Approximate values from a learned model.

| crystal | symmetry | functional | plasma energy ħω_p [eV] |
|---|---|---|---|
| silver(I) tellurate | Fddd | ML-DFT-r2SCAN | 0.5 |
| AgPt$_{2}$(PO$_{4}$)$_{2}$ | Pnma | ML-DFT-r2SCAN | 1.3 |